Formula, Space group, Method, Result
MgPdB5, P4/mmm, ML-DFT (r2SCAN), free-carrier plasma frequency 4.57 eV
BaAgTl3, I4mm, ML-DFT (r2SCAN), free-carrier plasma frequency 4.68 eV
La₂Rh₄InP₃, P4̄m2, ML-DFT (r2SCAN), free-carrier plasma frequency 3.35 eV
FeCoNiPt, Pmmm, ML-DFT (r2SCAN), free-carrier plasma frequency 6.17 eV
Hf₂VN₄, P4/nmm, ML-DFT (r2SCAN), free-carrier plasma frequency 3.04 eV
Er₂Mn₇CoPt₂, Im3̄m, ML-DFT (r2SCAN), free-carrier plasma frequency 2.31 eV
Ac₂Zr₁₄Ru₃₆W₇C₁₄, C2/m, ML-DFT (r2SCAN), free-carrier plasma frequency 2.08 eV
Ca₉Y₃Mg₄Zn₄, Cmcm, ML-DFT (r2SCAN), free-carrier plasma frequency 2.02 eV
Sc₆SiBN₂, Cmcm, ML-DFT (r2SCAN), free-carrier plasma frequency 2.01 eV
La₇Pt₅In₆Ge₃, P6̄, ML-DFT (r2SCAN), free-carrier plasma frequency 2.01 eV
Sr₄TiGa₅, P4/mmm, ML-DFT (r2SCAN), free-carrier plasma frequency 3.88 eV
lutetium monoselenide (LuSe), P222₁, ML-DFT (r2SCAN), free-carrier plasma frequency 2.53 eV
Ca₂ScRh₇P₃, I4̄m2, ML-DFT (r2SCAN), free-carrier plasma frequency 3.17 eV
Zr₃Tc₂Zn, P4/mmm, ML-DFT (r2SCAN), free-carrier plasma frequency 4.62 eV
Zr₂ZnGe₂, C2/m, ML-DFT (r2SCAN), free-carrier plasma frequency 2.13 eV
Sc₃Mn₆InSnPb, Imm2, ML-DFT (r2SCAN), free-carrier plasma frequency 1.69 eV
Ta₅Se₄, I4/m, ML-DFT (r2SCAN), free-carrier plasma frequency 2.87 eV
SrLaAl₁₆GaGeAu₈, P4mm, ML-DFT (r2SCAN), free-carrier plasma frequency 4.32 eV
Y₄Sb₂O, I4/mmm, ML-DFT (r2SCAN), free-carrier plasma frequency 2.79 eV
NbZn₃Ga₃, R3̄m, ML-DFT (r2SCAN), free-carrier plasma frequency 5.07 eV
ScPd2Cu, P63/mmc, ML-DFT (r2SCAN), free-carrier plasma frequency 4.46 eV
Ca26Si12Au3F20, C2/c, ML-DFT (r2SCAN), free-carrier plasma frequency 1.26 eV
Ti9Zn3Mo3N4, P63/mmc, ML-DFT (r2SCAN), free-carrier plasma frequency 1.98 eV
Ca₈Pt₂Au₃, Cmmm, ML-DFT (r2SCAN), free-carrier plasma frequency 2.78 eV
Nb5CuB15C2, Pm-3, "ML-r²SCAN, from the Fermi surface", average plasma frequency 3.92 eV
FeAu₂Al₄, I4/mmm, ML-DFT (r2SCAN), free-carrier plasma frequency 4.43 eV
Ca7LaGa9CuSi7Ir7, Amm2, ML-DFT (r2SCAN), free-carrier plasma frequency 3.10 eV
Fe₃CuRh₁₂, P3̄m1, ML-DFT (r2SCAN), free-carrier plasma frequency 4.24 eV
Ga₂Mg, I4/mmm, ML-DFT (r2SCAN), free-carrier plasma frequency 8.67 eV
Sc₄Al₉In₃Ga₂₂, R3̄m, ML-DFT (r2SCAN), free-carrier plasma frequency 4.35 eV
Ca₂Y₂MgAlZnOs, F4̄3m, ML-DFT (r2SCAN), free-carrier plasma frequency 3.66 eV
Ba₂HfInGe₃Pd₄, P6̄2m, ML-DFT (r2SCAN), free-carrier plasma frequency 3.48 eV